# Machine-learning estimates for materials that may not exist (not first-principles results)

[ML-r2SCAN] IrRhVNb (space group Pmmm): ωp = 5.35 eV
[ML-r2SCAN] AuRh₄La₂B₃ (space group P4̄m2): ωp = 3.30 eV
[ML-r2SCAN+rVV10] Cu₃As₂Se₈ (space group P3̄m1): ωp = 1.82 eV
[ML-r2SCAN] Al₁₂Ti₅HfLa₅ (space group Cm): ωp = 1.73 eV
[ML-r2SCAN] Sn₂Cs (space group P6₃/mmc): ωp = 4.45 eV
[ML-r2SCAN] Bi₃Re₈Ti₁₈Zr₂₁P₂ (space group Pmm2): ωp = 1.77 eV
[ML-r2SCAN] Ti4Nb3VCr4Fe4 (space group Pmmn): ωp = 3.31 eV
[ML-r2SCAN] Al₅Mo₃Ti₈ (space group Pm3̄m): ωp = 2.27 eV
[ML-r2SCAN] SrLa3TbNi (space group I4/mmm): ωp = 2.39 eV
[ML-r2SCAN] SrPd3Ge2 (space group Imma): ωp = 3.42 eV
[ML-r2SCAN] Zn₆PdNiSr₂ (space group Fm3̄m): ωp = 3.60 eV
[ML-r2SCAN] RhAlNiHf (space group P4mm): ωp = 3.38 eV